Bi3ScO6 (R-3) was studied in ML-HSE06, where its estimated energy band gap equals 3.4 eV.

Ta3Ga2Ni6BS (R3) was studied in ML-r2SCAN, where its bulk elastic modulus equals 195 GPa.

Fm-3m Co2FeAl(100) on P-4m2 CdZnTe2(001) [zincblende (100)] was studied in ML-r2SCAN+rVV10 with HSE06 band edges (remark: this method failed a lab check), where its Ec − EF at the interface equals 0.8 eV.

the a-Al2O3/Nb3Tl interface was studied in ML-r2SCAN (remark: a learned potential made the glass; this method failed a lab check), where its metal gate effective work function equals 4.0 eV.